ML estimates for known or invented materials.

Ti3CTe3 (P21/m)
functional: ML-DFT-r2SCAN
absorption cross section per particle volume (C_abs/V) for a small sphere immersed in water, 400 to 700 nm: 14 μm²/μm³

BiGaO3 (#160)
functional: ML-r2SCAN+U shifted to the HSE06 gap
refractive index for 589 nm light polarised normal to the c axis: 2.3

Zr6CAs2 (#12)
functional: ML-DFT-r2SCAN
ε_2^inter(1.25 eV): 25

C8H10RbNO6Se (#2)
functional: ML-r2SCAN + spin-orbit coupling
coefficient α of the linear-in-k spin splitting in the conduction band: 0.000 eV Å

In(HF)(BF4)2F (P21/m)
functional: ML-r2SCAN shifted to the HSE06 gap
double refraction at long wavelengths: 0.010

Al0.125Ga0.875As0.375P0.625/AlP on In0.0625Al0.9375P(001)
functional: ML-HSE06 + spin-orbit coupling
predicted band gap E_g of AlP: 2.2 eV

ScMo3C4 (#65)
functional: ML-DFT-r2SCAN
binding energy per atom relative to free atoms (SOC included): 6.7 eV atom⁻¹

NaNd2Ge6Sb5O24 (P21/c)
functional: ML-DFT-r2SCAN
conduction-band density-of-states effective mass: 1.9 m_e

Cu2ZrO4 (#82)
functional: ML-DFT-r2SCAN
reflectance R (hν < E_g): 0.21

HfOSe (#62)
functional: ML-r2SCAN+rVV10
C44: 40 GPa

Ag2GeO3 (#9)
functional: ML-DFT-r2SCAN
maximum shear piezoelectric charge constant: 29 pC/N

InFe2F9 (#150)
functional: ML-DFT-r2SCAN
phonon free energy at 100 K: 50 meV atom⁻¹